Approximate values: calculated results with some random noise added.

Note that the approximate r2SCAN meta-GGA impurity energy in bulk Si0.75Ge0.25 relative to bulk silicon for the Si0.75Ge0.25/Si(110) heterojunction with Se on an interfacial Ge or Si site (1.19×10¹⁴ per cm²) (remark: the alloy is an ordered stand-in) is about -0.1 eV.
The approximate r2SCAN meta-GGA data give the dopant energy in bulk In0.5Al0.5As relative to bulk InP for Sb substituting for As or P at the In0.5Al0.5As/InP(001) interface (1.43×10¹⁴ per cm²) as about 0.1 eV.
For reference, the approximate r2SCAN meta-GGA impurity energy in bulk Si0.5Ge0.5 relative to bulk silicon for the Si0.5Ge0.5/Si(110) heterojunction with Bi on an interfacial Ge or Si site (1.19×10¹⁴ per cm²) (remark: the alloy is an ordered stand-in) is 0.1 eV.
Checked the approximate HSE06 hybrid DFT E(solute in Ge) − E(solute in Si0.25Ge0.75) for Cu in an interfacial interstitial site of the Ge-on-Si0.25Ge0.75(001) heterostructure (1.59×10¹⁴ per cm²) (remark: another sort of site lies lower; the alloy is an ordered stand-in) and got about 0.13 eV.
The table lists the approximate HSE06 hybrid DFT dopant energy in bulk In0.25Ga0.75N relative to bulk GaN for B substituting for Ga or In at the In0.25Ga0.75N/GaN(0001) interface (2.85×10¹⁴ per cm²) as about -0.6 eV.
For Fe substituting for Al or Ga at the Al0.25Ga0.75As/GaAs(001) interface (1.56×10¹⁴ per cm²), approximate HSE06 hybrid DFT gives the dopant energy in bulk Al0.25Ga0.75As relative to bulk GaAs as about 0.1 eV.
Within the approximate r2SCAN meta-GGA approximation, the impurity energy in bulk Si0.75Ge0.25 relative to bulk silicon for the Si0.75Ge0.25/Si(110) heterojunction with B on an interfacial Ge or Si site (1.19×10¹⁴ per cm²) (remark: the alloy is an ordered stand-in) takes the value about -0.14 eV.
The approximate r2SCAN meta-GGA functional places the impurity energy in bulk Si0.5Ge0.5 relative to bulk silicon for As in place of Ge or Si at the interface of Si0.5Ge0.5 on Si(111) (1.95×10¹⁴ per cm²) (remark: the alloy is an ordered stand-in) at 0.18 eV.
